Estimates for ideal, clean interfaces

C2/m Pt3Si(110) on P63/mmc Mo2GaC(0001) was studied in estimated r2SCAN+rVV10, where its work of separation equals 4.9 J/m².

Within estimated r2SCAN+rVV10, P63/mmc NbSe2(0001) on P63/mmc Ti2AlN(10-10) is found to have a work of separation of 1.36 J/m².

Within estimated r2SCAN+rVV10, I-42m V3S(100) on P21/m TiS3(10-1) (remark: this method failed a lab check: work of separation) is found to have a work of separation of 2.8 J/m².

Within estimated r2SCAN+rVV10, orthorhombic YSi (111) on top of cubic ZrW2 (110) is found to have a work of separation of 3.18 J/m².

Within estimated r2SCAN+rVV10, Ca (001) in contact with Si-terminated A15-type Mo3Si (110) (remark: this method has passed no lab check, and failed one on pairs that react) is found to have a work of separation of 2.18 J/m².

orthorhombic Zr3AlN (010) on top of cubic TaC (100) was studied in estimated r2SCAN+rVV10, where its work of separation equals 3.44 J/m².

Pm-3m TbHg(110) on Fm-3m LaN(100) was studied in estimated r2SCAN+rVV10 (remark: this method failed a lab check: work of separation), where its work of separation equals 1.55 J/m².

Within estimated r2SCAN+rVV10, cubic ScRh3 (100) on top of hexagonal V2AlC (10-10) is found to have a work of separation of 3.75 J/m².

cubic TbTe (100) on top of hexagonal V2AlC (10-10) was studied in estimated r2SCAN+rVV10, where its work of separation equals 1.25 J/m².

Within estimated r2SCAN+rVV10, P63/mmc MoTe2(0001) on R-3m TlBiS2(10-11) is found to have a work of separation of 0.28 J/m².

cubic Co2FeGa (100) on top of cubic MgIn2S4 (100) was studied in estimated r2SCAN+rVV10 (remark: this method failed a lab check: work of separation), where its work of separation equals 1.89 J/m².

Within estimated r2SCAN+rVV10, cubic GaSb (110) on top of rhombohedral GaGeTe (0001) is found to have a work of separation of 0.19 J/m².